Machine-learning estimates for materials that may not exist (not calculations)

orthorhombic CoSbO₄ (space group Pnc2, no. 30) | ML-r²SCAN+U | electron effective mass m* 4 m0
monoclinic Pd₈InTe₂ (space group C2/m, no. 12) | ML-r2SCAN | modulus of rigidity 29 GPa
rhombohedral Sr₃Ce₃NpN₈ (space group R3̄m, no. 166) | ML-r2SCAN | hole effective mass mp* 6 m0
a-Ti₀.₇₄Zr₀.₂₁Hf₀.₀₅O₂ | ML-r²SCAN+rVV10 (remark: a learned potential made the glass) | modulus of elasticity 130 GPa
rhombohedral HfTiSn₂O₆ (space group R3m, no. 160), Hf on the Sn site (HfSn), defect formation energy minimized over growth conditions | ML-r²SCAN with HSE06 band edges (remark: further charges may be stable) | energy of defect formation with the Fermi level at the gap centre 1.7 eV
Na15Li7P8 (space group P21) | ML-r2SCAN | bulk modulus B 30 GPa
monoclinic PtO(PO₄) (space group C2/c, no. 15) | ML-r2SCAN | ΔEf -1.3 eV atom⁻¹
a-SiO₂/a-HfO₂ heterostructure with a ternary oxide interlayer of 50 cation% B and 50 cation% Pr | ML-r2SCAN (remark: a learned potential made the glass; this method failed a lab check; the HfO2 is largely crystalline) | threshold-voltage change (ΔVTH) -0.42 V
Ti3Pd on amorphous HfO2 | ML-r2SCAN (remark: a learned potential made the glass) | work of separation with slabs frozen at the interface geometry 3.7 J m-2
Cu(111) on B2O3(01−11) (trigonal boria structure) | ML-r²SCAN+rVV10 (remark: this method failed a lab check) | work of interfacial separation per unit area 0.4 J m-2
rhombohedral Pd₃W₄C₇(101̄4) surface (space group R3̄m, no. 166) | ML-r2SCAN | specific surface energy 2.9 J m-2
orthorhombic copper(II) stannate (space group Ibca, no. 73) | ML-r²SCAN+rVV10 | modulus of rigidity 69 GPa